CdZnSi$_{2}$P$_{4}$ (space group I$\bar{4}$), In$_\text{Cd}$, in the growth that favours it most by ML-r2SCAN with HSE06 band edges (remark: further charges may be stable) → formation energy (E$_{F}$ = E$_{g}$/2) -0.1 eV
Cu$_{4}$SnP$_{10}$ (space group R3m), C$_\text{P}$, in the growth that favours it most by ML-r2SCAN with HSE06 band edges (remark: further charges may be stable) → formation energy (E$_{F}$ = E$_{g}$/2) 2.1 eV
AlNbO$_{3}$ (space group P$\bar{6}$2m), O$_\text{i}$, in the growth that favours it most by ML-r2SCAN with HSE06 band edges (remark: further charges may be stable) → formation energy (E$_{F}$ = E$_{g}$/2) 3.1 eV
HfO$_{2}$ (space group P2$_{1}$/c), H$_\text{i}$ by an ML model of the study of a defect (r2SCAN, against HSE06's band edges) (remark: further charges may be stable) → formation energy of the defect with the Fermi level at mid-gap, under growth conditions that favour it 1.1 eV
ZnAsF$_{5}$ (space group C2/c), F$_\text{i}$, in the growth that favours it most by ML-r2SCAN with HSE06 band edges (remark: further charges may be stable) → formation energy (E$_{F}$ = E$_{g}$/2) 0.2 eV
Tl2HgSnTe4 (space group I-42m), Te on Sn's site, in the growth that favours it most by ML-r2SCAN+rVV10 with HSE06 band edges (remark: further charges may be stable) → formation energy (E$_{F}$ = E$_{g}$/2) 1.0 eV
Ca$_{3}$Y$_{2}$SiS$_{4}$ (space group C2/m), Si$_\text{Y}$, in the growth that favours it most by ML-r2SCAN+rVV10 with HSE06 band edges (remark: further charges may be stable) → formation energy (E$_{F}$ = E$_{g}$/2) 2.5 eV
CdO (space group Fm-3m), C on O's site, in the growth that favours it most by ML-r2SCAN with HSE06 band edges (remark: further charges may be stable) → formation energy (E$_{F}$ = E$_{g}$/2) 3.2 eV